Learned estimates of DFT results.

Ti₄NGe (C2/m) / ML-r2SCAN meta-GGA / permittivity at 633 nm (ε2): 22.1